{"compound": "amorphous Sn18.2Ga12.7In5.5O63.6", "method": "ML-r²SCAN+rVV10", "remark": "a learned potential made the glass", "mass density [g/cc]": 6.28}
{"compound": "amorphous Sb40As20Ge31Se9", "method": "ML-r2SCAN", "remark": "a learned potential made the glass", "DC dielectric constant": 31.2}
{"compound": "tetragonal V4Ni4SrRaO16", "space_group": "#120", "method": "ML-HSE06", "estimated E_gap [eV]": 4.31}
{"compound": "orthorhombic Al3Ni5", "space_group": "#65", "system": "Al–Ni antisite pair, charge: 0", "method": "ML-r2SCAN", "antisite pair formation energy (nearby sites) [eV]": 0.85}